# Machine-learning estimates for real and hypothetical materials (not calculations)

ML-r²SCAN run on C4H8O2Si2 in P21/c finished: r2SCAN gap without the coupling = 5.22 eV
ML-r²SCAN run on YBiO₃ in R3c, #161 finished: mean longitudinal polar phonon = 57.8 meV
ML-r²SCAN run on AcV3P4O18 in Pbcn finished: cohesive energy = 5.87 eV/atom
ML-r²SCAN run on Cs₃Bi(AsO₄)₂ in P-3m1, #164 finished: elastic constant (C33) = 80 GPa